About these data: all values are estimated by a machine-learned model of the named method and are neither calculated nor measured. Some random noise has been added.

If estimated r2SCAN is used for a single O interstitial where Mg (hcp) meets Si(001) (remark: an idealized interface), the resulting segregation energy per dopant atom is about -1.71 eV.
Note that the estimated HSE06 binding energy (separated minus paired, all defects neutral) for Bi at a site normally held by Mg directly beside the P_Mg substitutional defect in rock-salt MgO is 1.6 eV.
The pair dissociation energy (energy needed to split the neutral pair into isolated neutral defects) obtained with estimated HSE06 for interstitial Zr and F on the Si sublattice side by side in silicon is 3.0 eV.
For an empty As lattice site with the B-on-Ga substitution as its nearest neighbour in In0.5Ga0.5As, with In and Ga in alternate (001) planes (the real alloy is mostly random), the binding energy (separated minus paired, all defects neutral) at the estimated HSE06 level of theory is about 0.56 eV.
The short answer is that the estimated HSE06 pair dissociation energy (energy needed to split the neutral pair into isolated neutral defects) for the first-neighbour pair formed by substitutional Se on the Si site and an interstitial N atom in silicon is about 1.2 eV.
The short answer is that the estimated HSE06 pairwise binding energy for interstitial O and an extra Pt atom between lattice sites side by side in ZnTe (F-43m) (remark: all defects neutral) is 1.51 eV.
Density functional theory with estimated r2SCAN puts the interface segregation energy for Au at an interstitial site in the interfacial region of TiGe2/Si(111) (remark: an idealized interface) at about -2.2 eV.
Here the capture energy (drop in energy on adding one neutral interstitial to the neutral cluster) for one Hf atom in an interstitial position held at the SV cluster in Si is given by estimated HSE06 as about 3.48 eV.
The value we adopt for the estimated r2SCAN+rVV10 relaxed film-substrate work of separation of the NiAl(110)/Mo5Si3(101) (W5Si3 structure) junction incorporating 7.7 atoms of F per square nanometre (remark: this method has passed no lab check, and failed one on pairs that react) is 1.2 J/m2.
Note that the estimated r2SCAN segregation energy (final minus initial energy as the dopant leaves the semiconductor interior for the best interface site) for an interface between amorphous Ca0.8Ge0.2O1.2 and SiGe(001) containing the N_Si substitutional defect (remark: an idealized interface; a learned potential made the glass) is about -2.05 eV.
The estimated HSE06 number for the pair stabilization energy (energy saved by combining two neutral defects into a neutral complex) of zinc-blende BAs with the P_B substitutional defect sitting right next to one Pt atom in place of a host B atom is about 0.57 eV.
Modelling Ir(111) on BaO-ended BaSnO3(001) (cubic perovskite structure) with an amount of S equivalent to 0.62 ML trapped beneath the film (remark: not checked against measurements) with estimated r2SCAN, one finds that the relaxed adhesion energy (work per area to split the interface, minimized over which surface keeps the impurity) is 0.2 J/m².
Using estimated r2SCAN, we find that the minimum segregation energy (interface minus semiconductor interior, at the most favourable site) for interstitial Ru at the interface that SiGe(110) forms with VIr3 (remark: an idealized interface) is about -1.6 eV.
